Output of a DFT surrogate for known or invented materials (not first-principles results)

Calculations on tetragonal CuGaS2(101) covered by double perovskite Ca3WO6(10-1) with ML-r2SCAN+rVV10 (remark: this method failed a lab check) yield an ideal work of separation (W_sep) of 1.13 J/m².
Calculations on Pm-3m TmTl(111) on F-43m GaAs(110), fit 3 with ML-r2SCAN+rVV10 (remark: this method failed a lab check) yield an ideal work of separation (W_sep) of 1.75 J/m².
Calculations on I41/amd Sn(110) on P-3m1 Ba3MgNb2O9(01-11) with ML-r2SCAN+rVV10 (remark: this method failed a lab check) yield an ideal work of separation (W_sep) of 0.70 J/m².
Calculations on Pm-3m NdCd(100) on Pnma TiSi(001), fit 3 with ML-r2SCAN+rVV10 (remark: this method failed a lab check) yield an ideal work of separation (W_sep) of 2.51 J/m².
With ML-r2SCAN+rVV10, we obtain for scheelite-type SrZnF4(001) covered by cubic TaN(100) (remark: this method failed a lab check) an ideal work of separation (W_sep) of 1.39 J/m².
With ML-r2SCAN+rVV10, we obtain for spinel MgSc2S4(100) covered by tetragonal Y2BiO2(101) (remark: this method failed a lab check) an ideal work of separation (W_sep) of 1.32 J/m².
Calculations on P63/mmc Nb2GaC(10-10) on Fm-3m ZrO2(110) with ML-r2SCAN+rVV10 (remark: this method failed a lab check) yield an ideal work of separation (W_sep) of 1.31 J/m².
With ML-r2SCAN+rVV10, we obtain for orthorhombic BaNb2O6(001) covered by monoclinic Al2O3(100), lattice match 2 (remark: this method failed a lab check) an ideal work of separation (W_sep) of 1.00 J/m².
Calculations on antiperovskite Ti3AlN(100) covered by orthorhombic AuSn4(010) with ML-r2SCAN+rVV10 (remark: this method failed a lab check) yield an ideal work of separation (W_sep) of 2.11 J/m².
With ML-r2SCAN+rVV10, we obtain for orthorhombic ScAlO3(100) covered by B2 TiRe(111) (remark: this method failed a lab check) an ideal work of separation (W_sep) of 2.07 J/m².
With ML-r2SCAN+rVV10, we obtain for tetragonal BiOCl(001) covered by body-centered tetragonal In(101) (remark: this method failed a lab check) an ideal work of separation (W_sep) of 0.30 J/m².
With ML-r2SCAN+rVV10, we obtain for Cmc21 K2S3(100) on F-43m InP(110) (remark: this method failed a lab check) an ideal work of separation (W_sep) of 0.66 J/m².